Estimated by a model fitted to DFT

[ML-predicted r2SCAN+rVV10] Pbam Ti9Se2(010) on P63/mmc Lu(0001): work of separation = 2.5 J/m²
[ML-predicted r2SCAN+rVV10] fcc Cu(100) deposited on tetragonal Nb₅Te₄(110): work of separation = 1.5 J/m²
[ML-predicted r2SCAN+rVV10] trigonal Ti₆O(0001) deposited on hexagonal PbI₂(0001) [4H polytype] (remark: this method failed a lab check: work of separation): work of separation = 1.5 J/m²
[ML-predicted r2SCAN+rVV10] F-43m ZnS(100) on P-4m2 Ga2AsP(112) [zincblende (110)]: work of separation = 1 J/m²